Surrogate-model predictions

| Formula | Space group | Case | Method | Remark | Result |
|---|---|---|---|---|---|
| zinc-blende GaAs | F-43m | Se on As's site next to interstitial N | surrogate HSE | shallow levels aren't counted | transition level below conduction band (+1/0) 1.21 eV |
| gallium nitride GaN | - | Zn-Ge pair (Zn_Ga–Ge_Ga) | estimated HSE | - | binding energy (positive if they attract) (Ge_Ga(+1) + Zn_Ga(-1) → Ge_Ga–Zn_Ga(0)) 0.52 eV |
| 3C-SiC | F-43m | diffusion of interstitial N, singly negative | surrogate r²SCAN | - | migration barrier 2.36 eV |
| θ-Al2O3 | C2/m | Zn-As pair (Zn_Al–As_O) | ML-HSE | - | binding energy (positive if they attract) (between neutral defects) 2.52 eV |
| gallium phosphide GaP | - | Cl-Be pair (Cl_P–Be_Ga) | ML-estimated HSE | - | binding energy (positive if they attract) (Be_Ga(-1) + Cl_P(+2) → Be_Ga–Cl_P(+1)) 1.2 eV |
| magnesium oxide MgO | - | Se-Sc pair (Se_O–Sc_Mg) | ML-estimated HSE | - | binding energy (positive if they attract) (Sc_Mg(0) + Se_O(0) → Sc_Mg–Se_O(0)) 0.25 eV |
| bixbyite In2O3 | Ia-3 | diffusion of interstitial Ga, triply positive | ML-predicted r²SCAN | - | migration barrier 1.02 eV |
| monoclinic HfO2 | P2_1/c | N-F pair (N_i–F_i) | estimated HSE | shallow levels aren't counted | transition level below conduction band (+2/+1) 4.25 eV |
| tetragonal ZrO2 | P4_2/nmc | diffusion of interstitial Na, singly positive | ML-predicted r²SCAN | - | migration barrier 2.11 eV |
| SrTiO3 | I4/mcm | F migration by the interstitial mechanism, tetragonal, charge -1 | ML-predicted r²SCAN | - | migration barrier 1.05 eV |
| α-quartz SiO2 | - | Zr-As pair (Zr_Si–As_O) | estimated HSE | shallow levels aren't counted | transition level above valence band (0/-1) 4.01 eV |
| monoclinic hafnium zirconium oxide HfZrO4 | Pc | Re-Mg pair (Re_Zr–Mg_Zr), ordered alloy | estimated HSE | - | binding energy (positive if they attract) (Fermi level at mid-gap) 0.82 eV |
| aluminum nitride AlN | - | C-As pair (C_N–As_Al) | estimated HSE | - | binding energy (positive if they attract) (As_Al(0) + C_N(-1) → As_Al–C_N(-1)) 0.95 eV |
| HfSiO4 | I41/amd | F on O's site next to interstitial Mn | estimated HSE | - | binding energy (positive if they attract) (between neutral defects) 1.82 eV |
| bulk 2H-WSe2 | P6_3/mmc | diffusion of interstitial Ti, singly positive | estimated HSE | - | migration barrier 1.63 eV |
| rutile SnO2 | P4_2/mnm | Si-Nb pair (Si_Sn–Nb_Sn) | ML-predicted HSE | - | binding energy (positive if they attract) (Nb_Sn(+1) + Si_Sn(0) → Nb_Sn–Si_Sn(+1)) 0.23 eV |
| Si | - | Li-Li pair (Li_i–Li_i) | surrogate HSE | - | binding energy (positive if they attract) (Li_i(+1) + Li_i(+1) + 2 e⁻ → Li_i–Li_i(0)) -0.03 eV |
| TaC | Fm-3m | Zn migration by the vacancy mechanism, rock-salt, on C's site, paired with a vacancy of C | ML-estimated r²SCAN | - | migration barrier 4.02 eV |
| β-Si3N4 | - | Cr-Zr pair (Cr_i–Zr_Si) | ML-HSE | shallow levels aren't counted | transition level above valence band (0/-1) 4.18 eV |
| β-Ga2O3 | - | Cr-N pair (Cr_i–N_O) | surrogate HSE | shallow levels aren't counted | transition level above valence band (+2/+1) 1.95 eV |
| h-BN | - | Cr-O pair (Cr_i–O_N) | ML-HSE | - | binding energy (positive if they attract) (O_N(+1) + Cr_i(+1) → O_N–Cr_i(+2)) -1.44 eV |
| C | Fd-3m | Fe migration by the interstitial mechanism, diamond-cubic, charge +2 | ML-r²SCAN | - | migration barrier 2.09 eV |
| α-quartz GeO2 | P3121 | Na on Ge's site next to P on Ge's site | surrogate HSE | shallow levels aren't counted | transition level above valence band (+1/0) 1.2 eV |
| hexagonal La2O3 | P-3m1 | C on La's site next to interstitial Cu | ML-predicted HSE | - | binding energy (positive if they attract) (C_La(+1) + Cu_i(+2) → C_La–Cu_i(+3)) 0.94 eV |
| rhombohedral LaAlO3 | - | Na-Be pair (Na_i–Be_Al) | ML-predicted HSE | shallow levels aren't counted | transition level above valence band (+1/0) 0.61 eV |
| hcp Co | P6_3/mmc | Va_Co-mediated B_Co diffusion | surrogate r²SCAN | - | migration barrier 0.76 eV |
| C-type Sc2O3 | - | Ni-Cu pair (Ni_i–Cu_i) | surrogate HSE | shallow levels aren't counted | transition level below conduction band (+4/+3) 4.14 eV |
| anatase TiO2 | I4_1/amd | Cr-Cl pair (Cr_i–Cl_i) | estimated HSE | - | binding energy (positive if they attract) (between neutral defects) 0.75 eV |
| zinc-blende GaSb | F-43m | As on Ga's site next to Ta on Ga's site | surrogate HSE | - | binding energy (positive if they attract) (Fermi level at the conduction band's bottom) 0.15 eV |
| diamond-cubic Ge | Fd-3m | Sr on Ge's site next to interstitial O | ML-HSE | shallow levels aren't counted | transition level above valence band (-1/-2) 0.69 eV |
| monoclinic indium gallium zinc oxide InGaZnO4 | P2/m | O-Na pair (O_i–Na_i), ordered alloy | ML-HSE | - | binding energy (positive if they attract) (Na_i(+1) + O_i(-2) → Na_i–O_i(-1)) 1.28 eV |
| Cu2O | Pn-3m | Si at the Cu position paired with B at the Cu position | estimated HSE | - | binding energy (positive if they attract) (B_Cu(0) + Si_Cu(+1) → B_Cu–Si_Cu(+1)) 0.35 eV |